Estimated by a model fitted to DFT

We ran ML-r2SCAN+rVV10 on TlCl (100) grown on MgAs4 (101) and found that its interfacial work of separation is 0.5 J m⁻². When PmPo (100) grown on CdTe (100) is calculated with ML-r2SCAN+rVV10 (remark: this method failed a lab check: work of separation), the interfacial work of separation is 1 J m⁻². We ran ML-r2SCAN+rVV10 on Mg (0001) grown on HfRu (110) and found that its interfacial work of separation is 2.5 J m⁻². We ran ML-r2SCAN+rVV10 on TiRe (110) grown on CuAlS2 (101) (remark: this method failed a lab check: work of separation) and found that its interfacial work of separation is 2.4 J m⁻².